Values estimated by a neural network for known or invented materials (not simulated directly).

| compound | functional | remark | predicted band gap energy by the Tauc method [eV] |
|---|---|---|---|
| amorphous Ta0.56La0.3Zn0.14O1.99 | ML-r2SCAN with HSE06's shift | a learned potential made the glass; this method failed a lab check | 4.9 |
| amorphous barium aluminum silicon oxynitride (Ba0.5Al0.4Si0.1O0.52N0.52) | ML-r2SCAN with HSE06's shift | a learned potential made the glass; this method failed a lab check | 3.0 |